Surrogate-model predictions

| Compound | Theory | Remark | Work of separation [J/m²] |
|---|---|---|---|
| trigonal SiTe2 (0001)/orthorhombic Ba2ZnAs2 (010) interface | ML-r2SCAN+rVV10 | this method failed a lab check: work of separation | 0.74 |
| Sr(111) on HfO2(111) (baddeleyite structure) | ML-r2SCAN+rVV10 | this method failed a lab check: a work of adhesion's change between two substrates | 0.98 |
| P63/mmc AlTi4N3(0001) on Pnma YAlO3(110) | ML-r2SCAN+rVV10 | this method failed a lab check: work of separation | 2.31 |
| trigonal Si3N4 (10-10)/C-type Pr2O3 (110) interface | ML-r2SCAN+rVV10 | - | 2.46 |
| fcc Rh (100)/tetragonal VNi3 (001) interface | ML-r2SCAN+rVV10 | - | 5.7 |
| I4/mmm TiAl3(001) on I-42d ZnSiAs2(100) | ML-r2SCAN+rVV10 | this method failed a lab check: work of separation | 2 |
| CsCl-type ThTe (111)/delafossite PtCoO2 (01-12) interface | ML-r2SCAN+rVV10 | - | 3.27 |
| tetragonal Zr3Si (100)/tetragonal WO3 (001) interface | ML-r2SCAN+rVV10 | this method failed a lab check: work of separation | 3.95 |
| cubic RuAl (110)/hexagonal Mo2GaC (10-10) interface | ML-r2SCAN+rVV10 | - | 2.78 |
| cubic Nb3Ge (110)/tetragonal WO3 (001) interface | ML-r2SCAN+rVV10 | this method failed a lab check: work of separation | 2.54 |
| hexagonal NbN (10-12)/tetragonal RbAgO (110) interface | ML-r2SCAN+rVV10 | this method failed a lab check: work of separation | 2.57 |
| orthorhombic W2C (010)/C15 MgCu2 (110) interface | ML-r2SCAN+rVV10 | - | 3.83 |
| monoclinic As2Te3 (100)/rhombohedral CdCl2 (0001) interface | ML-r2SCAN+rVV10 | - | 0.15 |
| monoclinic Hf2Te (001)/cubic Ir (110) interface | ML-r2SCAN+rVV10 | - | 3.38 |
| orthorhombic Ta5B6 (010)/cubic GaAs (110) interface | ML-r2SCAN+rVV10 | this method failed a lab check: work of separation | 2.05 |
| tetragonal CuAl2 (110)/orthorhombic ScSi (010) interface | ML-r2SCAN+rVV10 | - | 2.54 |
| P-6m2 WC(10-10) on F-43m DyNiSb(100) | ML-r2SCAN+rVV10 | this method failed a lab check: work of separation | 3.14 |
| bcc W (110)/cubic HfRu (111) interface | ML-r2SCAN+rVV10 | - | 4.95 |
| P42/mnm CoGa3(111) on P63/mmc Ti2AlN(0001) | ML-r2SCAN+rVV10 | - | 4.03 |
| orthorhombic YGe3 (010)/orthorhombic La2TiO5 (100) interface | ML-r2SCAN+rVV10 | this method failed a lab check: work of separation | 1.83 |
| Pnma GdScO3(001) on R-3m NaInS2(10-14) | ML-r2SCAN+rVV10 | - | 0.94 |
| cubic OsSi (100)/cubic RuGe (100) interface | ML-r2SCAN+rVV10 | - | 4.85 |
| Pm-3m ZrRu(100) on R-3m RbLuS2(10-11) | ML-r2SCAN+rVV10 | this method failed a lab check: work of separation | 1.35 |
| cubic V3Sb (110)/orthorhombic Ru5Si3 (110) interface | ML-r2SCAN+rVV10 | - | 5.93 |